Estimates, from a fitted model

For each compound: ML-estimated direct gap [eV]; ML-estimated highest zone-center phonon frequency [cm⁻¹]; ML-estimated forbidden gap [electron volts]; ML-estimated enthalpy of formation from the elements [eV/atom]
cubic In2HgS3.76Se0.24 (Fd-3m, #227): 1.68, 329, 1.68, -0.63
MgS0.04O0.96: 6.93, 479, 7.26, -3.08
PbHfN2: 1.74, 609, 1.23, -0.98
Ta0.8Hf0.2N0.5O1.5: 2.71, 877, 2.28, -2.69
Ge0.85Sn0.15S: 1.54, 337, 1.49, -0.37
Sb2S0.1Se2.9: 1.18, 244, 1.16, -0.26
HgGeTe3: 0.77, 266, 0.70, -0.15
ErAlSe3: 2.62, 372, 2.37, -1.59
Na4TmHg2I11: 2.65, 198, 2.43, -1.09
Mo0.9V0.1S2: 1.36, 473, 1.64, -0.96
RhSbAs: 0.84, 284, 0.88, -0.48
In0.97AgSn0.03O2: 2.95, 622, 2.85, -1.25
MnIn6Ni3Te2Se12: 1.07, 251, 0.99, -0.54
BiCuTi2O8: 1.64, 781, 1.66, -2.07
Li3CoN2: 1.93, 794, 1.32, -0.49
Ge0.26Sn0.74O: 2.56, 593, 1.44, -1.49
VRuO4: 0.69, 804, 0.46, -1.78
LaSeCl: 2.76, 235, 2.59, -2.50
Y6TeO12: 5.17, 716, 4.50, -3.48
AsYO3: 4.33, 759, 3.91, -2.73
Sc2MnFe2P2O12: 2.37, 1082, 2.18, -2.70
Pnma AsCaCsS4: 3.05, 459, 2.76, -1.16
Cs2AgBiBr5.3I0.7: 2.52, 174, 2.23, -1.23
SmVWO6: 1.90, 851, 1.64, -2.83
Zr2GeN4: 2.59, 825, 2.31, -1.21
(CH3NH3)3Sb2I9: 2.23, 2678, 1.42, -0.30
Li0.16Na1.84Ta4O11: 4.52, 938, 4.13, -2.97
Ga1.9In0.1O3: 5.01, 766, 4.78, -2.23
MgBiSI3: 2.15, 312, 1.77, -0.77
P-3m1 Rb2PdB2: 1.81, 1161, 1.79, -0.05
CdCuGaTe3: 1.29, 207, 1.33, -0.39
Hg2Bi3Te3I7: 1.30, 158, 1.21, -0.34